# ML estimates for known or invented materials (not simulated directly)

Calculations on amorphous Ge56Sc20Al15Y9 oxynitride with 40% N with ML-r2SCAN meta-GGA (remark: a learned potential made the glass) yield a formation energy of -1.98 eV/atom.
With ML-r2SCAN+rVV10, we obtain for glassy Sb60Te16S24 (at.%) (remark: a learned potential made the glass) a density of 5.40 g/cm³.
With ML-r2SCAN+rVV10, we obtain for the ordered Mg0.5Cd0.5O (11-20) surface [P3m1] an ionization potential of 5.66 eV.
With ML-r2SCAN meta-GGA, we obtain for ScHfTi [Cm] an estimated band gap of 0.00 eV.